Estimates for ideal, clean interfaces

Calculations on P63/mcm Hf5Si3(10-10) on F-43m CuCl(110) with estimated r2SCAN+rVV10 (remark: this method failed a lab check: work of separation) yield a work of interfacial separation of 2.6 J/m2.
With estimated r2SCAN+rVV10, we obtain for In(101) on CeO2(110) (fluorite structure) (remark: this method failed a lab check: a work of adhesion's change between two substrates) a work of separation (WoS) of 1.3 J/m2.
Calculations on the hexagonal MoS$_2$(0001)/tetragonal PbTiO$_3$(100) interface with estimated r2SCAN+rVV10 yield a work of interfacial separation of 0.6 J/m2.
Calculations on Pm-3m LiTl(100) on C2/m TiO(001) with estimated r2SCAN+rVV10 yield a work of interfacial separation of 1.7 J/m2.
Calculations on the cubic PbF$_2$(110)/orthorhombic CsS(101) interface with estimated r2SCAN+rVV10 yield a work of interfacial separation of 0.4 J/m2.
Calculations on the cubic HfW$_2$(100)/cubic Cu$_3$VSe$_4$(100) interface with estimated r2SCAN+rVV10 (remark: this method failed a lab check: work of separation) yield a work of interfacial separation of 2.4 J/m2.
Calculations on the hexagonal Ti$_3$AlC$_2$(0001)/orthorhombic K$_2$PtS$_2$(011) interface with estimated r2SCAN+rVV10 (remark: this method failed a lab check: work of separation) yield a work of interfacial separation of 1.6 J/m2.
Calculations on the monoclinic NdPO$_4$(001)/trigonal HfS$_2$(0001) interface with estimated r2SCAN+rVV10 yield a work of interfacial separation of 0.3 J/m2.
Calculations on P42/nmc HgI2(001) on Pm-3m BaZrO3(110) with estimated r2SCAN+rVV10 yield a work of interfacial separation of 0.3 J/m2.
With estimated r2SCAN+rVV10, we obtain for the tetragonal TaNi$_2$(001)/hexagonal Ho(0001) interface a work of interfacial separation of 4 J/m2.
Calculations on the cubic ScF$_3$(110)/cubic TlBr(110) interface with estimated r2SCAN+rVV10 yield a work of interfacial separation of 0.8 J/m2.
With estimated r2SCAN+rVV10, we obtain for P4/mmm NbIr(101) on I-42m Cu2ZnGeSe4(101) (remark: this method failed a lab check: work of separation) a work of interfacial separation of 2.4 J/m2.